Machine-learning estimates, not calculations

CuAu-type InGaAs2, Re–Te complex (Re_Ga–Te_As), compositionally ordered alloy
functional: surrogate HSE06
E_bind (positive = bound) for neutral pair from neutral constituents: 0.22 eV

zinc-blende GaSb (No. 216), complex of vanadium at an interstitial site and vanadium at an interstitial site
functional: surrogate HSE06
E_bind (positive = bound) for vanadium_i (q = +1) + vanadium_i (q = +1) → (vanadium_i–vanadium_i) (q = +2): 0.33 eV

diamond cubic Si (Fd-3m), Bi on Si's site next to interstitial Li
functional: ML-estimated HSE06
E_bind (positive = bound) for Bi_Si (q = 0) + Li_i (q = +1) + e⁻ → (Bi_Si–Li_i) (q = 0): 0.18 eV

3C-SiC, Br–Cu complex (Br_C–Cu_i)
functional: ML-HSE06
E_bind (positive = bound) for Br_C (q = +3) + Cu_i (q = +1) → (Br_C–Cu_i) (q = +4): -1.12 eV